Surrogate-model predictions

## HfO2 (Pca21), substitutional Sc on the Hf sublattice next to Ta replacing a Hf atom
ML-estimated HSE06 results
remark: shallow levels aren't counted
-4/-5 thermodynamic level below the CBM: 0.4 eV